Formula & Space group & Case & Functional & Remark & Result \\
\hline
Sr-Ti-Si-O-N glass (cation ratio Sr:Ti:Si = 44:34:22, N/(N+O) = 0.32) & - & - & ML-r2SCAN+rVV10 & a learned potential made the glass & ρ 4.0 g/cc \\
LiCuP3O9 & P-1, #2 & - & ML-DFT (r2SCAN) & - & me* 32 m0 \\
HfGa5Co3Rh3 & R3m, #160 & - & ML-DFT (r2SCAN) & - & shear modulus μ 69 GPa \\
La12Sc8In19Pt9 & R3 & - & ML-DFT (r2SCAN) & - & bulk modulus K 73 GPa \\
(1 1 1) ScGa surface & Cmcm, #63 & - & ML-r2SCAN+rVV10 & - & γ_surf 1.4 J m-2 \\
BaAl2ThO6 & Cmcm, #63 & - & ML-DFT (r2SCAN) & - & ε_elec from r2SCAN 4.0 \\
Bi4Sb5 & Cmmm, #65 & interchange of one Sb atom and one Bi atom, charge: 0 & ML-DFT (r2SCAN) & - & E_f (close antisite pair) 0.0 eV \\
KTlZrTe2Se & P21/c & - & ML-DFT (r2SCAN) & - & bulk modulus K 19 GPa \\
Si–Sb–Te glass (23 at.% Si, 70 at.% Sb and 7 at.% Te) & - & - & an ML model of a learned potential & - & ρ 5.4 g/cc \\
Ru8B2O & C2/m & - & ML-DFT (r2SCAN) & - & bare plasma frequency ωpl 3.7 eV \\
AgBeAlTe3 & Cc, #9 & Co dopant on a Be site & ML-hybrid DFT (HSE06) & further charges may be stable & (+/0) donor level above the valence band 0.0 eV \\
Y5Ge3 on ZnO(000-1) & - & - & ML-r2SCAN with HSE06 band edges & this method failed a lab check & n-type Schottky barrier height 0.0 eV \\